Estimates for ideal, clean interfaces

compound	method	remark	work of separation [J/m²]
CoSi2 (110)/YH2 (111) stack	ML-r²SCAN+rVV10	-	2.3
Mg(0001) on VSi2(11−21) (C40 structure)	ML-r²SCAN+rVV10	this method has passed no lab check, and failed one on pairs that react	1.9
Pnma Ni2Ge(100) on Pnnm Bi2O2S(021)	ML-r²SCAN+rVV10	this method failed a lab check: work of separation	1.2
P42/mnm CoGa3(001) on I4/mmm SnF4(001)	ML-r²SCAN+rVV10	this method failed a lab check: work of separation	0.7
I4122 CdAs2(100) on Imm2 SrSi6N8(010)	ML-r²SCAN+rVV10	-	1.2
Cu3Au (111)/Sr-terminated SrZrO3 (010) (orthorhombic perovskite structure) interface	ML-r²SCAN+rVV10	this method failed a lab check: a work of adhesion's change between two substrates	1
SrH2 (011)/SrZn2As2 (10-11) stack	ML-r²SCAN+rVV10	-	0.8
CaAg (001)/CoAl2O4 (100) stack	ML-r²SCAN+rVV10	this method failed a lab check: work of separation	2.3